# Predictions of a model fitted to DFT

| Crystal | Space group | Theory | Result |
|---|---|---|---|
| CdGaAsS | R3m | ML-r2SCAN | r2SCAN high-frequency relative permittivity 8.4 |
| bismuth tin oxide (Bi2SnO6) | Pna2_1 | ML-r2SCAN | high-frequency relative permittivity 5.83 |
| TaOI2 | C2/m | ML-HSE06 | high-frequency relative permittivity 6.31 |
| CdAl4As3SbSe | R3m | ML-r2SCAN | r2SCAN high-frequency relative permittivity 8.3 |
| Be2SnSiAs4 | I-4 | ML-r2SCAN and r2SCAN+rVV10 | high-frequency relative permittivity 10.7 |
| Cs9Te3AsO13F4 | P1 | ML-HSE06 | high-frequency relative permittivity 2.45 |
| lithium iron oxide (Li5FeO4) | Pbca | ML-r2SCAN+U and HSE06 | high-frequency relative permittivity 3.03 |
| Ba2AsO5 | Pnma | ML-r2SCAN and HSE06 | high-frequency relative permittivity 3.45 |
| LiInSeS | I2_12_12_1 | ML-r2SCAN | high-frequency relative permittivity 4.99 |
| Mn(CO3)(O2) | P1 | ML-r2SCANh | high-frequency relative permittivity 3.21 |
| magnesium mercury sulfide (MgHgS2) | P2_1 | ML-r2SCAN | high-frequency relative permittivity 5.35 |
| iron molybdenum oxide (FeMoO4) | P-3m1 | ML-HSE06 | high-frequency relative permittivity 3.85 |
| LiGeO2F | C2/m | ML-r2SCAN and r2SCAN+rVV10 | high-frequency relative permittivity 2.98 |
| GdSb3S6 | P2_1/m | ML-r2SCAN and r2SCAN+rVV10 | high-frequency relative permittivity 9.3 |
| NaMn2H2Si3BO11 | P21 | ML-r2SCAN | r2SCAN high-frequency relative permittivity 2.77 |
| CuPO4 | I-4 | ML-r2SCAN | high-frequency relative permittivity 6.77 |